Estimates, from a fitted model

compound | ML-estimated formation enthalpy [eV/atom]
Sn2TiS6: -0.82
Ni2Co: -0.03
TbPSe4 (space group I41/amd): -1.00
NiW6O13: -1.93
FeSbI3Br3: -0.47
strontium hexafluorosilicate (SrSiF6): -3.81
HfCoO3: -2.76
Sc8Cu3H6C9: -0.53
Ca3H2Se2: -1.48
Nd2SO5: -3.02
OsSn3: -0.06
FeNi13: -0.04
Cs3SbS3: -1.16
LaMoN3: -1.05
Ag0.8Sb0.2: 0.01
Ca2TiO4: -3.43
Ba(AlS2)2: -1.81
K2NaCeCl6: -2.43
Cr3O2 (space group Pnma): -1.44
SrSb2F8: -2.89
Ca1.2C4.8Cl4O2: -0.97
KBi: -0.44
CrSn5O8: -1.75
NaAl: -0.06